Values estimated by a neural network for known or invented materials.

Within ML-r2SCAN meta-GGA, hexagonal Ti3NiAgPdAl3 (No. 174) is found to have a 700–1350 nm absorption cross section per volume of a sphere in water in the small-particle limit of 4.25 μm²/μm³.
Within ML-r²SCAN with HSE06 band edges, the Si_i defect in tetragonal SiSe2 (No. 122) (growth conditions giving the lowest defect formation energy) (remark: further charges may be stable) is found to have a defect formation energy of the +2 charge state for EF at the valence band edge of 0.17 eV.
Within ML-r2SCAN meta-GGA, hexagonal Pt2Si3 (No. 194) is found to have a 550 nm reflectance of 43.3 %.
Within ML-r²SCAN shifted to the HSE06 gap, Li6Hf2O7 (C2/c) is found to have a photovoltaic efficiency limit of a 0.5 μm film from direct optical transitions of 0.1 %.
Within ML-r²SCAN shifted to the HSE06 gap, trigonal SrWMnO6 (No. 163) is found to have a real part of the refractive index at 589 nm with the electric field perpendicular to c of 2.29.
Within ML-r2SCAN meta-GGA, orthorhombic Y2(TiN2)3 (No. 42) is found to have a widest gap in the phonon density of states of 0 cm^-1.
Within ML-r2SCAN meta-GGA, rhombohedral Ag3GeF8 (No. 166) is found to have a C12 of 48 GPa.
Within ML-r²SCAN shifted to the HSE06 gap, orthorhombic ThS2 (No. 62) is found to have an index of refraction n for 589 nm light of 3.04.
Within ML-r²SCAN shifted to the HSE06 gap, orthorhombic Rb2ZnSi (No. 63) is found to have a photovoltaic efficiency limit of a 0.5 μm film from direct optical transitions of 19.1 %.
Within ML-r2SCAN meta-GGA, hexagonal BaMg4(PO4)3F (No. 173) (calculated at 300 K) is found to have a 100 × τ_4ph⁻¹/τ_total⁻¹ for heat-carrying modes of 8.4.
Within ML-r²SCAN+rVV10, a (0001)-oriented trigonal MgAs4S7 surface (No. 164) is found to have an estimated band gap energy at the crystal face of 0.93 eV.
orthorhombic Ra2NbCl3F2 (No. 62) (calculated at 300 K) was studied in ML-r2SCAN meta-GGA, where its median lifetime of the phonons responsible for heat conduction equals 14.5 ps.
Within ML-r2SCAN meta-GGA, tetragonal Y7TaPd40Sn8 (No. 139) is found to have a solar-weighted absorptance of an optically thick sample of 41.9 %.
orthorhombic Zr3Co4Ni4 (No. 71) was studied in ML-r2SCAN meta-GGA, where its crystal binding energy relative to isolated atoms equals 5.23 eV per atom.
Within ML-r²SCAN shifted to the HSE06 gap, triclinic ZnSiP14 (No. 2) is found to have an index of refraction n for 589 nm light of 3.68.
Sr4ZrTh3P8 (R-3m) was studied in ML-r²SCAN+rVV10 shifted to the HSE06 gap, where its direct-transition absorption onset at α = 10 × 10⁴ cm⁻¹ equals 1.40 eV.
hexagonal AuTiAs2 (No. 186) was studied in ML-r2SCAN meta-GGA, where its hyperbolic spectral bandwidth Δ(ħω) equals 0.000 eV.
monoclinic Li2NpTeSeS (No. 12) was studied in ML-HSE06 hybrid DFT, where its estimated lowest direct bandgap including spin-orbit interaction equals 1.46 eV.
Within ML-r2SCAN meta-GGA, monoclinic Ca3RuAl3 (No. 12) is found to have a 700–1350 nm absorption cross section per volume of a sphere in water in the small-particle limit of 6.55 μm²/μm³.
Within ML-r²SCAN+rVV10, monoclinic Ag2CaSnSe3S (No. 8) is found to have a C44 of 12.6 GPa.
Within ML-r²SCAN+rVV10, Pnma BaI2(001) on P4/nmm SnO(001) is found to have an interface dipole potential of 0.16 eV.
Within ML-r2SCAN meta-GGA, Hf15Sc3Co7Ni14 (P4/mbm) is found to have an unscreened intraband plasma energy of 2.41 eV.
Within ML-r2SCAN meta-GGA, orthorhombic ZrMnZn2 (No. 71) is found to have a 650 nm reflectance of 55.3 %.
Within ML-r2SCAN meta-GGA, the neutral Va_Te defect in rhombohedral Ca6TeN (No. 155) (tellurium chemical potential at its upper limit) is found to have a total moment difference (final − initial) of 0.01 μB.